Machine-learning estimates for possibly hypothetical materials (not simulated directly).

When 1L SnS2 contacted by Sb(01-12) is calculated with ML-r2SCAN+rVV10, the unrelaxed work of separation is 0.34 J/m².